Machine-learning estimates, not calculations

Q: What does ML-estimated r2SCAN+rVV10 give for InN(10-10)/FeAs2(010)?
A: The interface separation energy is 1.3 J/m2.

Task: estimate the ML-estimated r2SCAN+rVV10 result for I41md TaP(001) on Pm-3m BaNbO3(100).
Answer: interface separation energy 2.97 J/m2

Task: estimate the ML-estimated r2SCAN+rVV10 result for trigonal SiO2(10-10)/NaLuS2(10-14).
Answer: interface separation energy 1.4 J/m2

Q: What does ML-estimated r2SCAN+rVV10 give for TiN(001) on MoO2(100) (tugarinovite structure) (remark: this method has passed no lab check, and failed one on pairs that react)?
A: The work of interfacial separation per unit area is 2.07 J/m2.

Q: What does ML-estimated r2SCAN+rVV10 give for Ta4AlC3(0001)/BeTe(100) (remark: this method failed a lab check: work of separation)?
A: The interface separation energy is 2.12 J/m2.

Task: estimate the ML-estimated r2SCAN+rVV10 result for TaRu(111)/PtIn2(111).
Answer: interface separation energy 3.74 J/m2

Q: What does ML-estimated r2SCAN+rVV10 give for LuIr2(100)/Nb4AlC3(0001)?
A: The interface separation energy is 4.68 J/m2.

Q: What does ML-estimated r2SCAN+rVV10 give for TaSi2(0001)/MnTe(10-12) (remark: this method failed a lab check: work of separation)?
A: The interface separation energy is 1.59 J/m2.